Calculated results with some random noise added

| Formula | Space group | System | Theory | Remark | Position of the 0/-1 level above the VBM [eV] |
|---|---|---|---|---|---|
| 4H-SiC | P63mc | Si vacancy beside a V_Si vacancy | approximate HSE06 | v_Si–v_Si(0) can rearrange into a lower defect; v_Si–v_Si(-1) can rearrange into a lower defect; the host may rearrange around v_Si–v_Si(-1) | 1.53 |